MgSb2O6(100) on a LaCuO2(01-12) substrate
functional: ML-r²SCAN+rVV10 with HSE06 band edges
electron barrier from LaCuO2 into MgSb2O6: -2.70 eV

P63mc ZnO(0001)A on P-3m1 AgScSe2(0001), fit 2
functional: ML-r²SCAN+rVV10 with HSE06 band edges
electron barrier from AgScSe2 into ZnO: -0.35 eV

CaS(100) on an AlWO4(20-1) substrate
functional: ML-r²SCAN+rVV10 with HSE06 band edges
electron barrier from AlWO4 into CaS: 2.36 eV

RbHoSe2(0001) on a CuAlS2(101) substrate
functional: ML-r²SCAN+rVV10 with HSE06 band edges
remark: 4f levels left out
electron barrier from CuAlS2 into RbHoSe2: 1.95 eV

MgPSe3(0001) on a BAs(110) substrate
functional: ML-r²SCAN+rVV10 with HSE06 band edges
electron barrier from BAs into MgPSe3: 0.00 eV

Li2S(110) on a BaSi2O5(100) substrate
functional: ML-r²SCAN+rVV10 with HSE06 band edges
electron barrier from BaSi2O5 into Li2S: 0.10 eV

As2Te3(001) on a Cu2CdSiS4(010) substrate
functional: ML-r²SCAN+rVV10 with HSE06 band edges
electron barrier from Cu2CdSiS4 into As2Te3: -0.86 eV

BiInO3(010) on a Rb2PtS2(011) substrate
functional: ML-r²SCAN+rVV10 with HSE06 band edges
electron barrier from Rb2PtS2 into BiInO3: -0.10 eV

CaPtO3(001) on a SiO2(001) (P41212) substrate
functional: ML-r²SCAN+rVV10 with HSE06 band edges
electron barrier from SiO2 into CaPtO3: -2.13 eV

R-3m KPrS2(10-14) on I4/m CsAgO(110)
functional: ML-r²SCAN+rVV10 with HSE06 band edges
remark: 4f levels left out
electron barrier from CsAgO into KPrS2: 0.91 eV

ZrS2(0001) on a BaO2(001) substrate
functional: ML-r²SCAN+rVV10 with HSE06 band edges
electron barrier from BaO2 into ZrS2: -2.55 eV

F-43m ZnSe(100) on Pna21 MgSiN2(100)
functional: ML-r²SCAN+rVV10 with HSE06 band edges
electron barrier from MgSiN2 into ZnSe: -2.32 eV

F-43m GaP(100) on Pmc21 ScAlN2(100) [wurtzite (11-20)], fit 2
functional: ML-r²SCAN+rVV10 with HSE06 band edges
electron barrier from ScAlN2 into GaP: -0.70 eV

Pnma LaInO3(100) on Fd-3m ZnFe2O4(110)
functional: ML-r²SCAN+rVV10 with HSE06 band edges
electron barrier from ZnFe2O4 into LaInO3: 0.59 eV

monoclinic Al2O3(100) on a CaI2(0001) substrate
functional: ML-r²SCAN+rVV10 with HSE06 band edges
electron barrier from CaI2 into Al2O3: 1.41 eV

Ba2PCl(10-14) on a cubic GeTe(111) substrate
functional: ML-r²SCAN+rVV10 with HSE06 band edges
electron barrier from GeTe into Ba2PCl: 0.63 eV

I-42d ZnGeP2(110) on P-3m1 BaMg2P2(10-11)
functional: ML-r²SCAN+rVV10 with HSE06 band edges
electron barrier from BaMg2P2 into ZnGeP2: 0.30 eV

ε-GaSe(0001) on a hexagonal CdS(0001)A substrate, lattice match 2
functional: ML-r²SCAN+rVV10 with HSE06 band edges
electron barrier from CdS into GaSe: -0.12 eV

AlSb(100) on a GeSe(100) substrate
functional: ML-r²SCAN+rVV10 with HSE06 band edges
electron barrier from GeSe into AlSb: 0.49 eV

cubic CdS(110) on a CuGaS2(101) substrate
functional: ML-r²SCAN+rVV10 with HSE06 band edges
electron barrier from CuGaS2 into CdS: -0.96 eV

P42/nmc HfO2(101) on I-42d CuInSe2(103)
functional: ML-r²SCAN+rVV10 with HSE06 band edges
electron barrier from CuInSe2 into HfO2: 2.35 eV

ScNiSb(110) on a Sr2SnS4(100) substrate
functional: ML-r²SCAN+rVV10 with HSE06 band edges
electron barrier from Sr2SnS4 into ScNiSb: -0.45 eV

PbTe(100) on an InF3(01-12) substrate
functional: ML-r²SCAN+rVV10 with HSE06 band edges
electron barrier from InF3 into PbTe: -0.48 eV

LaOBr(001) on a HgCdTe2(100) [zincblende (110)] substrate
functional: ML-r²SCAN+rVV10 with HSE06 band edges
electron barrier from HgCdTe2 into LaOBr: 2.19 eV

GaP(110) on a SiC(100) (F-43m) substrate
functional: ML-r²SCAN+rVV10 with HSE06 band edges
electron barrier from SiC into GaP: 0.71 eV

cubic CdS(110) on a Ba2BiSbO6(11-20) substrate
functional: ML-r²SCAN+rVV10 with HSE06 band edges
electron barrier from Ba2BiSbO6 into CdS: -0.74 eV

Pnnm FeSe2(101) on C2/c LiTa3O8(110)
functional: ML-r²SCAN+rVV10 with HSE06 band edges
electron barrier from LiTa3O8 into FeSe2: 0.40 eV

Fddd BaAu2P4(001) on P21/c Ca3WO6(010), fit 2
functional: ML-r²SCAN+rVV10 with HSE06 band edges
electron barrier from Ca3WO6 into BaAu2P4: -0.39 eV

Fm-3m BaSe(100) on Pnma Ca2Ge(100), fit 2
functional: ML-r²SCAN+rVV10 with HSE06 band edges
electron barrier from Ca2Ge into BaSe: -0.60 eV

Nb2O5(100) on a BaO2H2(10-1) substrate
functional: ML-r²SCAN+rVV10 with HSE06 band edges
electron barrier from BaO2H2 into Nb2O5: -2.77 eV

CdCl2(0001) on a CuInO2(01-12) substrate
functional: ML-r²SCAN+rVV10 with HSE06 band edges
electron barrier from CuInO2 into CdCl2: -0.25 eV

Fm-3m CaO(100) on P42/nmc ZrO2(100), fit 2
functional: ML-r²SCAN+rVV10 with HSE06 band edges
electron barrier from ZrO2 into CaO: 0.02 eV